ML estimates (not simulated directly).

Within ML-HSE06, Rb3CeNb2O8 (rubidium cerium niobium oxide) (space group P-3m1, No. 164) is found to have an ε_inf of 2.91.
Within ML-HSE06, on the structure from r²SCAN, SmZr3Mn6AsO22 (space group P42/mnm) is found to have an ε_inf of 5.59.
Within ML-r2SCAN, La2AlO3N (space group I4mm, No. 107) is found to have an ε_inf of 5.55.
Within ML-r²SCAN and r²SCAN+rVV10, Sr2CeNpS6 (strontium cerium neptunium sulfide) (space group P2_1/c, No. 14) is found to have an ε_inf of 6.60.
NaAgV2Mo2O12 (space group P1, No. 1) was studied in ML-r2SCAN, where its high-frequency dielectric constant ε∞ (r2SCAN) equals 5.37.
Ra5SeS4 (space group C2/m, No. 12) was studied in ML-HSE06, where its ε_inf equals 4.35.
Bi4GeS7 (space group Cm, No. 8) was studied in ML-HSE06, where its ε_inf equals 13.0.
CeTi7O16 (cerium titanium oxide) (space group P3_221, No. 154) was studied in ML-HSE06, where its ε_inf equals 5.56.
Within ML-r2SCAN, Rb4CdNp3O12 (rubidium cadmium neptunium oxide) (space group Cc, No. 9) is found to have a high-frequency dielectric constant ε∞ (r2SCAN) of 4.26.
Within ML-r2SCAN, CaYTlGeO6 (space group P2_1, No. 4) is found to have a high-frequency dielectric constant ε∞ (r2SCAN) of 4.67.
ZnSn8HgTeS10O (space group P-1, No. 2) was studied in ML-r2SCAN, where its high-frequency dielectric constant ε∞ (r2SCAN) equals 9.7.
Within ML-r²SCAN+U and HSE06, Cs2SrCaNpUF16 (space group P2_1, No. 4) is found to have an ε_inf of 2.22.
Within ML-HSE06+D3, Ba2SiSn2Pd4S10 (space group P-1, No. 2) is found to have an ε_inf of 7.12.
LaScAl2Ag2O7 (space group P-1, No. 2) was studied in ML-HSE06, where its ε_inf equals 4.10.
MgGaF5·2H2O (space group Imma, No. 74) was studied in ML-r2SCAN, where its ε_inf equals 2.04.
KBSiO4 (space group P31c) was studied in ML-r2SCAN, where its ε_inf equals 2.51.